# Surrogate-model predictions

Calculations on Ac2MgTe4 (C2/m) (at 300 K) with ML-r2SCAN+rVV10 yield a heat-capacity-weighted anharmonic linewidth-to-frequency ratio in percent of 3.77.
Calculations on Mg2Ni5Ag (Pbam, orthorhombic) with ML-r2SCAN meta-GGA yield a σ_abs/V for a small spherical nanoparticle in water at λ = 700–1350 nm of 4.20 μm²/μm³.
Calculations on RbLiNdMo2O9 (P3, trigonal) with ML-r2SCAN + SOC yield a coefficient α of the SOC-induced valence-band spin splitting of 0.0746 eV Å.
Calculations on the (010) surface of FeMnSi2 (Cmcm) with ML-r2SCAN meta-GGA yield a half the trace of the surface stress tensor (tensile positive) of 1.87 N/m.
With ML-r2SCAN meta-GGA, we obtain for C15H20Hf2O3 (Cc, monoclinic) an Eg (r2SCAN, no SOC) of 3.82 eV.
Calculations on La3PtZn (P21/c, monoclinic) with ML-r2SCAN meta-GGA yield a ρλ product along the best axis of 26.4 ×10⁻¹⁶ Ω m².
Calculations on Pt4Cu4Zn (I4/mmm) with ML-r2SCAN meta-GGA yield a plasma frequency along the direction where it is lowest of 5.83 eV.
Calculations on Ti21In3Au8N8 (P21/m, monoclinic) with ML-r2SCAN meta-GGA yield a cohesion energy of 5.40 eV atom⁻¹.
Calculations on PbOsB3 (R3c) with ML-r2SCAN meta-GGA yield an imaginary part of the interband dielectric function at 3 eV of 15.9.
With ML-r2SCAN meta-GGA, we obtain for SrLaYMgGa2S8 (Imma) a maximum phonon wavenumber of 416 1/cm.
With ML-r2SCAN+rVV10 with HSE06 band edges, we obtain for Fd-3m LiGa(100) on I-42m Cu2ZnSiTe4(001) (remark: this method failed a lab check) a hole Schottky barrier of 0.59 eV.
Calculations on Hf4Ti4CrGaCu (P-3m1, trigonal) with ML-r2SCAN meta-GGA yield an imaginary part of the interband dielectric function at 3 eV of 15.2.
Calculations on O on As's site in BaCdAsF (P4/nmm) with ML-HSE06 hybrid DFT (remark: further charges may be stable) yield a (+/0) thermodynamic transition level below the conduction band edge of 0.37 eV.
Calculations on Ca2Ag9In (R-3m, rhombohedral) with ML-r2SCAN meta-GGA yield a CIELAB lightness L* of 90.7.
Calculations on a-Fe71B20Mo9 with ML-r2SCAN meta-GGA (remark: a learned potential made the glass) yield a mean number of nearest neighbours of 12.2.
Calculations on Ti2TaVC4 (P2/m, monoclinic) with ML-r2SCAN meta-GGA yield a Pugh's ductility index (B/G) of 1.31.